Q: What does an ML model of the study of adsorption in HSE06 (starting from r2SCAN's structures) give for the O₄Si₅(110) surface in I4/m?
A: The O adsorption energy (HSE06) is -0.90 eV.

Q: What does ML-r²SCAN give for Zn₁₀Pt₃Rh₁₈W₅ intermetallic in Immm?
A: The shear modulus G is 93 GPa.

Task: estimate the ML-r2SCAN with HSE06 band edges result for Ca-site La (La_Ca) in calcium magnesium nitride in P3̄m1 (at the chemical potential limit most favorable to the defect) (remark: further charges may be stable).
Answer: midgap formation energy 0.09 eV

Task: estimate the ML-HSE06+SOC result for the interface of InGaAs (In fraction 0.75) with In₀.₉₃₇₅Al₀.₀₆₂₅As₀.₅Sb₀.₅, strained to InP (001) (remark: this method failed a lab check).
Answer: barrier height for holes going from the first layer to the second layer -0.61 eV

Task: estimate the ML-r²SCAN result for thulium silver telluride (TmAgTe₂) in Cm (evaluated at temperature T = 300 K).
Answer: lattice contribution to thermal conductivity in the isotopically pure limit 0.89 W/mK

Task: estimate the ML-r2SCAN+rVV10 with HSE06 band edges result for monolayer phosphorene on Co(0001) (remark: this method failed a lab check).
Answer: Schottky barrier Φn 0.57 eV

Q: What does ML-r2SCANh give for Bi₂CaNa₂Nb₄O₁₅ in Cmc2₁?
A: The formation energy is -2.58 eV atom⁻¹.

Task: estimate the ML-r²SCAN result for SnAlSiOx glass (Sn:Al:Si = 52:46:2) (remark: a learned potential made the glass).
Answer: static dielectric constant 12.0

Q: What does ML-r2SCAN+rVV10 with HSE06 band edges give for a Cu (110) contact to 1L ZrSe₂ (remark: this method failed a lab check)?
A: The Schottky barrier Φn is 0.24 eV.

Task: estimate the ML-HSE06 result for the (10-1) surface of CaH2AsO4·H2O in P21/m (from the bulk band edges).
Answer: ionization energy 7.53 eV

Task: estimate the ML-r2SCAN+rVV10 result for the MgOSeZn(112̄0) surface in R3m.
Answer: ionization energy 5.68 eV

Task: estimate the ML-r²SCAN result for a (0001) slab of Ca₂In₆Sn intermetallic in P3̄m1.
Answer: surface energy 0.49 J/m²

Q: What does ML-HSE06 give for strontium zinc cobalt oxide (Sr₃ZnCoO₆) in R3̄c?
A: The predicted band gap is 2.87 eV.

Q: What does ML-r²SCAN give for CeMnNi₄ intermetallic in F4̄3m?
A: The shear modulus G is 59 GPa.

Q: What does ML-r²SCAN give for WY on amorphous ZrO2 (remark: a learned potential made the glass; this method failed a lab check)?
A: The effective work function is 3.55 eV.

Q: What does an ML model of a dielectric-dependent hybrid+SOC give for the interface of LaScO₃ with SrZr₀.₇₅Hf₀.₂₅O₃, strained to La₀.₅Y₀.₅Al₀.₅Lu₀.₅O₃ (001) (remark: this method failed a lab check)?
A: The barrier height for electrons going from the first layer to the second layer is -0.79 eV.